Calculated results with some random noise added

Formula	Symmetry	System	Theory	Remark	Result
C	-	0 state of Ru_int, diamond-cubic, unpaired electrons: 2	approximate HSE06	If the spin changes on the way, to 0 unpaired electrons, the barrier in r2SCAN could be as low as 4.01 eV; If the spin changes on the way, to 0 unpaired electrons, the barrier in HSE06 could be as low as 3.85 eV	activation energy for migration (in all three dimensions) 4.1 eV
β-Ga2O3	-	Ge_Ga substitutional defect paired with a single Ge atom replacing Ga at nearest-neighbour distance	approximate HSE06	-	binding energy (positive if they attract) (Ge_Ga(+1) + Ge_Ga(+1) → Ge_Ga–Ge_Ga(+2)) 0.1 eV
CaF2	Fm-3m	single La atom replacing Ca and the La_Ca substitutional defect side by side	approximate HSE06	the host may rearrange around La_Ca–La_Ca(-1); the host may rearrange around La_Ca(-1)	complex binding energy, La_Ca(-1) + La_Ca(0) → La_Ca–La_Ca(-1) 0.87 eV
zinc-blende GaAs	-	Ga vacancy adjacent to the B_Ga substitutional defect	approximate HSE06	B_Ga–v_Ga can rearrange into a lower defect	thermodynamic 0/-1 level above the valence band 0.11 eV